Calculated results with some random noise added

monoclinic HfO2 (P21/c), C on O's site next to In on Hf's site by approximate DFT-HSE06 → complex binding energy for C_O[4+] + In_Hf[1−] → (C_O–In_Hf)[3+] (energy released on pairing) 1.3 eV